Wherever a method is named below, the value is a machine-learned estimate of what it would give, not a calculation or measurement. Some random noise has been added.

The ML-predicted r2SCAN relaxed film-substrate work of separation for Ru(0001) on HfO2(001) (tetragonal zirconia structure) with 0.42 ML of C trapped beneath the film (remark: not checked against measurements) is 0.79 J/m².
Note on NiAl(110) in contact with rock salt-type HfN(001) across an interface containing 6.5 atoms/nm² of N (remark: not checked against measurements): separation energy per unit area (after relaxation, impurity kept on the side that minimizes the energy) with ML-predicted r2SCAN is 2.5 J/m2.
Method: ML-predicted r2SCAN+rVV10; property: relaxed work of adhesion; structure: the Al(111)/HfO2(001) (tetragonal zirconia structure) stack with an amount of B equivalent to 2/3 ML between the layers (remark: this method failed a lab check: a work of adhesion's change between two substrates); value: 1.3 J/m2.
For Al-ended 211 MAX-type V2AlC(0001) covered first with S at 0.50 monolayer coverage and then with Sn(100) (remark: not checked against measurements), the ML-predicted r2SCAN film-substrate work of separation (including relaxation, with the impurity remaining on the surface where it is more stable) is 0.2 J/m2.
According to ML-predicted r2SCAN+rVV10, the relaxed work of separation for Sn(100) on lithium niobate-type LiNbO3(11-20) with an amount of H equivalent to 2/3 ML trapped beneath the film (remark: this method failed a lab check: a work of adhesion's change between two substrates) equals 0.3 J/m².
Going by ML-predicted r2SCAN+rVV10, the separation energy per unit area (after relaxation, impurity kept on the side that minimizes the energy) for Mo(110) bonded to rock salt-type KCl(001) with a sheet density of 1.1e15 B atoms per cm² in between (remark: this method failed a lab check: a work of adhesion's change between two substrates) should be about 0.48 J/m2.
ML-predicted r2SCAN+rVV10 relaxed work of separation for an overlayer of Cu(001) on Al2O3(0001) (corundum structure) with Ti at an areal density of 6.8 nm^-2 at the buried interface (remark: this method failed a lab check: a work of adhesion's change between two substrates): about 3.05 J/m2.
The table lists the ML-predicted r2SCAN+rVV10 relaxed separation work (lower of the values for leaving the impurity on the film or on the substrate) for the W(110)/MoN(10-11) (δ-MoN structure) junction incorporating a sheet density of 9.3e14 F atoms per cm² (remark: this method has passed no lab check, and failed one on pairs that react) as 1.48 J/m².
The ML-predicted r2SCAN+rVV10 relaxed work of separation (impurity left on the energetically preferred surface) for the Sb(0001)/ZnO(10-10) (wurtzite structure) interface after the addition of 1.50 ML of S (remark: this method failed a lab check: a work of adhesion's change between two substrates) is 0.6 J/m².
ML-predicted r2SCAN predicts the interfacial work of separation (both surfaces relaxed, impurity retained by the one that binds it more strongly) for the interface between NiAl(110) and MoSi2(001) (molybdenum disilicide structure) containing S at 0.80 monolayer coverage (remark: not checked against measurements) to be 1.74 J/m2.
Entry for the interface between Pd(001) and B-ended Mo2B(001) (CuAl2 structure) containing 1/3 ML of H (remark: not checked against measurements): ML-predicted r2SCAN relaxed interfacial work of separation = 3.47 J/m².
Applied to the Cu(111)-on-baddeleyite-type HfO2(111) interface carrying H at a coverage of 2/3 ML (remark: not checked against measurements), ML-predicted r2SCAN gives the interfacial work of separation as 0.30 J/m².
